Neural-network predictions for possibly hypothetical materials (not simulated directly):

Mg₁₀Zn₃H₂Ir₉ (Amm2) | ML-r²SCAN | plasma frequency: 4.00 eV
Zr₂CoMg (P4/mmm) | ML-r²SCAN | plasma frequency: 2.93 eV
BaMgGa₄Pd₄ (P4/mbm) | ML-r²SCAN | plasma frequency: 4.63 eV
Ba8SrBi3As2F10 (I-4m2) | ML-r2SCAN+rVV10, from the Fermi surface | mean plasma energy ħω_p: 2.43 eV